# Neural-network predictions (not first-principles results)

Calculations on ordered CaNi2Ga0.5Al0.5 (P-3m1) with ML-r2SCAN meta-GGA yield an absorption cross section per unit volume of a small sphere in water from 400 to 700 nm of 25.6 μm²/μm³.
Calculations on HfCoSn (P-62m) with ML-r2SCAN meta-GGA yield an absorption cross section per unit volume of a small sphere in water from 400 to 700 nm of 8.87 μm²/μm³.
Calculations on Ir2 Mo1 Rh6 (C2/m) with ML-r2SCAN meta-GGA yield an absorption cross section per unit volume of a small sphere in water from 400 to 700 nm of 6.49 μm²/μm³.
Calculations on Sr3AuZn (C2/m) with ML-r2SCAN meta-GGA yield an absorption cross section per unit volume of a small sphere in water from 400 to 700 nm of 54.5 μm²/μm³.
With ML-r2SCAN meta-GGA, we obtain for Hf2 Ru3 Zr1 (P4/mmm) an absorption cross section per unit volume of a small sphere in water from 400 to 700 nm of 10.6 μm²/μm³.
Calculations on Pb1 W3 (P4/mmm) with ML-r2SCAN meta-GGA yield an absorption cross section per unit volume of a small sphere in water from 400 to 700 nm of 9.0 μm²/μm³.
Calculations on Ba2AgSi3 (Fmmm) with ML-r2SCAN meta-GGA yield an absorption cross section per unit volume of a small sphere in water from 400 to 700 nm of 11.9 μm²/μm³.
Calculations on Co8 Cu4 Sc3 Zr3 (F-43m) with ML-r2SCAN meta-GGA yield an absorption cross section per unit volume of a small sphere in water from 400 to 700 nm of 14.0 μm²/μm³.
With ML-r2SCAN meta-GGA, we obtain for Ag1 Sr3 Zn8 (R3m) an absorption cross section per unit volume of a small sphere in water from 400 to 700 nm of 16.3 μm²/μm³.
With ML-r2SCAN+rVV10, we obtain for Ba3 Bi4 Ga4 (P-3m1) an absorption cross section per unit volume of a small sphere in water from 400 to 700 nm of 11.5 μm²/μm³.
Calculations on Ca4AlP (P2/c) with ML-r2SCAN meta-GGA yield an absorption cross section per unit volume of a small sphere in water from 400 to 700 nm of 24.5 μm²/μm³.
With ML-r2SCAN meta-GGA, we obtain for Cu10 Rh2 Th2 Zn1 (P4/mmm) an absorption cross section per unit volume of a small sphere in water from 400 to 700 nm of 16.2 μm²/μm³.
With ML-r2SCAN meta-GGA, we obtain for Hg1 Ir24 Mg5 Sr6 (Pmma) an absorption cross section per unit volume of a small sphere in water from 400 to 700 nm of 13.8 μm²/μm³.
With ML-r2SCAN meta-GGA, we obtain for Ag4 Ga3 La2 Sc1 (P-4m2) an absorption cross section per unit volume of a small sphere in water from 400 to 700 nm of 24.4 μm²/μm³.
With ML-r2SCAN meta-GGA, we obtain for Ga3 Pd1 Sc2 (Fmmm) an absorption cross section per unit volume of a small sphere in water from 400 to 700 nm of 15.8 μm²/μm³.
With ML-r2SCAN meta-GGA, we obtain for Ca2PtPd3Al4 (P-4m2) an absorption cross section per unit volume of a small sphere in water from 400 to 700 nm of 33.1 μm²/μm³.